the (01-11) BaMg$_{2}$As$_{2}$ surface (P-3m1, No. 164) (from the bulk band edges) was studied in ML-r2SCAN+rVV10, where its ionization potential (IP) equals 3.80 eV.
the (101) CoNbO$_{4}$ surface (I4$_{1}$/a, No. 88) (from the bulk band edges) was studied in ML-DFT (r2SCAN), where its ionization potential (IP) equals 6.89 eV.
Within ML-DFT (r2SCAN), the (010) Ca$_{3}$Hf$_{2}$O$_{7}$ surface (Cmc2$_{1}$, No. 36) (from the bulk band edges) is found to have an ionization potential (IP) of 5.88 eV.
the (001) LaBi$_{3}$SeO$_{6}$ surface (P2$_{1}$, No. 4) (from the bulk band edges) was studied in ML-hybrid DFT (HSE06), where its ionization potential (IP) equals 5.18 eV.
Within ML-hybrid DFT (HSE06), the (210) surface of BaTe (Fm-3m) (from the bulk band edges) is found to have an ionization potential (IP) of 4.78 eV.
Within ML-DFT (r2SCAN), the (001) CaSn$_{2}$O$_{3}$ surface (Pnma, No. 62) (from the bulk band edges) is found to have an ionization potential (IP) of 4.90 eV.
Within ML-DFT (r2SCAN), the (01-12) surface of RbK2TbNb2O8 (P-3m1) (from the bulk band edges) (remark: 4f levels left out) is found to have an ionization potential (IP) of 6.39 eV.
The (130) surface of RbGaMo2O8 (C2221) (from the bulk band edges) was studied in ML-DFT (r2SCAN), where its ionization potential (IP) equals 8.39 eV.